Estimated by a model fitted to DFT

With ML-predicted DFT (r2SCAN), we obtain for Se migration by the interstitial mechanism in InGaZnO4 (space group P2/m) (ordered crystalline, charge 0) a migration barrier of 0.67 eV.
Calculations on migration of the chromium interstitial in cubic ordered Si0.5Ge0.5 (space group #216) (ordered zinc-blende, 3+ charge state) with surrogate DFT (r2SCAN) yield a migration barrier of 1.26 eV.
Calculations on migration of the chromium interstitial in rhombohedral YOF (yttrium oxyfluoride) (space group #166) (rhombohedral, 2+ charge state) with ML-hybrid DFT (HSE06) yield a migration barrier of 1.99 eV.
Calculations on migration of the nickel interstitial in hexagonal SiC (silicon carbide) (space group #186) (4H, 1+ charge state) with estimated DFT (r2SCAN) yield a migration barrier of 1.56 eV.
With surrogate DFT (r2SCAN), we obtain for migration of the sulfur interstitial in cubic Y3Al5O12 (YAG) (space group #230) (garnet, 2- charge state) a migration barrier of 1.2 eV.
With surrogate DFT (r2SCAN), we obtain for migration of the tantalum interstitial in cubic Sc2O3 (scandium oxide) (space group #206) (bixbyite, neutral charge state) a migration barrier of 2.08 eV.
Calculations on vacancy-mediated carbon diffusion on the oxygen sublattice in hexagonal BeO (beryllium oxide) (space group #186) (wurtzite, neutral charge state) with ML-estimated hybrid DFT (HSE06) yield a migration barrier of 3.02 eV.
Calculations on migration of the cadmium interstitial in cubic GaP (gallium phosphide) (space group #216) (zinc-blende, 2+ charge state) with ML-estimated hybrid DFT (HSE06) yield a migration barrier of 0.77 eV.
With surrogate DFT (r2SCAN), we obtain for vanadium migration by the interstitial mechanism in CaF2 (space group Fm-3m) (fluorite-type, charge +5) a migration barrier of 2.57 eV.
Calculations on migration of the manganese interstitial in cubic CdTe (cadmium telluride) (space group #216) (zinc-blende, 3+ charge state) with ML-predicted DFT (r2SCAN) yield a migration barrier of 0.76 eV.
Calculations on Ti migration by the interstitial mechanism in ZnS (space group F-43m) (zinc-blende, charge +3) with ML-DFT (r2SCAN) yield a migration barrier of 1.48 eV.
With ML-DFT (r2SCAN), we obtain for migration of the chromium interstitial in cubic Si (silicon) (space group #227) (diamond-cubic, 2+ charge state) a migration barrier of 0.86 eV.